## La2Cu4GePd3 (space group P-4m2)
ML-r2SCAN results
interband contribution to ε_2 at 3 eV: 11.4

## ZrCo4Pd (space group F-43m)
ML-r2SCAN results
interband contribution to ε_2 at 3 eV: 17.2

## Hf2Al2CoSn3Au6 (space group P3m1)
ML-r2SCAN results
interband contribution to ε_2 at 3 eV: 15.9

## La4Mg4Sc3Ni8Pd (space group I-4m2)
ML-r2SCAN results
interband contribution to ε_2 at 3 eV: 12.4